Surrogate-model predictions

Crystal; Functional; Remark; Work of separation [J/m²]
zirconium(0001) on a MnP-type iridium monosilicide (011) substrate; estimated r2SCAN+rVV10; this method has passed no lab check, and failed one on pairs that react; 4.42
ZrRh3(100) (Pm-3m) deposited on Hf2Te(001) (C2/m); estimated r2SCAN+rVV10; -; 2.77
SrSn(010) (Cmcm) deposited on gold(111) (Fm-3m); estimated r2SCAN+rVV10; -; 1.55
Fm-3m DyH2(111) on C2221 Y3TaO7(110); estimated r2SCAN+rVV10; this method failed a lab check: work of separation; 1.85
SrCaSi(001) (Pnma) deposited on ZnO2H2(010) (P212121); estimated r2SCAN+rVV10; -; 2.11
tungsten mononitride (0001) (P-6m2) deposited on terbium arsenide (100) (Fm-3m); estimated r2SCAN+rVV10; -; 3.05
potassium fluoride (100) (Fm-3m) deposited on beryllium sulfide (110) (F-43m); estimated r2SCAN+rVV10; -; 0.26
V3B4(001) (Immm) deposited on PtSn(10-10) (P63/mmc); estimated r2SCAN+rVV10; -; 2.94
zirconium disilicide (010) (Cmcm) deposited on Ti2AlN(0001) (P63/mmc); estimated r2SCAN+rVV10; -; 5.34
lanthanum hexaboride (111) (Pm-3m) deposited on trititanium aluminide (0001) (P63/mmc); estimated r2SCAN+rVV10; -; 3.98
SmRh(110) (Pm-3m) deposited on Pt2Ge(10-11) (P-62m); estimated r2SCAN+rVV10; -; 3.13
P63/mmc Dy(0001) on P-3m1 Sb2Te(0001); estimated r2SCAN+rVV10; -; 1.92
Ti2GaN(0001) (P63/mmc) deposited on bismuth(01-12) (R-3m); estimated r2SCAN+rVV10; -; 3.06
Hf5Si3(10-11) (P63/mcm) deposited on RbSmO2(0001) (R-3m); estimated r2SCAN+rVV10; this method failed a lab check: work of separation; 0.45
Fm-3m Pt(111) on F-43m GaP(110); estimated r2SCAN+rVV10; this method failed a lab check: work of separation; 2.61
yttrium dihydride (111) (Fm-3m) deposited on Pt2Te3(0001) (R-3m); estimated r2SCAN+rVV10; -; 0.94
CaAgAs(10-10) (P-62m) deposited on Bi2Te2Se(0001) (R-3m); estimated r2SCAN+rVV10; -; 0.7
P4/mbm Hf3Ge2(100) on Fm-3m Co(110); estimated r2SCAN+rVV10; -; 4.09
barium titanate (110) (P4mm) deposited on barium orthostannate (001) (I4/mmm); estimated r2SCAN+rVV10; -; 0.66
Ti3AlN(100) (Pm-3m) deposited on barium stannate (100) (Pm-3m); estimated r2SCAN+rVV10; this method failed a lab check: work of separation; 3.62
Ag(111) on CeO2(111) (fluorite structure); estimated r2SCAN+rVV10; this method failed a lab check: a work of adhesion's change between two substrates; 0.9
rhodium(001) on a wolframite-type magnesium tungstate (010) substrate; estimated r2SCAN+rVV10; this method failed a lab check: a work of adhesion's change between two substrates; 0.98
Hf(0001) on C-ended WC(0001) (tungsten carbide structure); estimated r2SCAN+rVV10; this method has passed no lab check, and failed one on pairs that react; 8.07
SmRh(110) (Pm-3m) deposited on ScPt3(111) (Pm-3m); estimated r2SCAN+rVV10; -; 3.33
YGe3(001) (Cmcm) deposited on thorium oxytelluride (001) (P4/nmm); estimated r2SCAN+rVV10; this method failed a lab check: work of separation; 0.45
tantalum diboride (0001) (P6/mmm) deposited on zinc oxide (0001)A (P63mc); estimated r2SCAN+rVV10; this method failed a lab check: work of separation; 4.2
zirconium dodecaboride (100) (Fm-3m) deposited on Nb2AlC(0001) (P63/mmc); estimated r2SCAN+rVV10; -; 4.88
Co2FeGa(100) (Fm-3m) deposited on dirhodium phosphide (111) (Fm-3m); estimated r2SCAN+rVV10; -; 3.49
neodymium oxytelluride (103) (I4/mmm) deposited on lanthanum oxyfluoride (100) (P4/nmm); estimated r2SCAN+rVV10; -; 0.99
Fm-3m Al(110) on R-3m RbErS2(10-11); estimated r2SCAN+rVV10; this method failed a lab check: work of separation; 0.67
Pm-3m NbIr3(100) on Pm-3m KZnF3(100); estimated r2SCAN+rVV10; this method failed a lab check: work of separation; 1.86
CuAu3(100) (Pm-3m) deposited on Cu2MgSiSe4(010) (Pmn21); estimated r2SCAN+rVV10; this method failed a lab check: work of separation; 1.14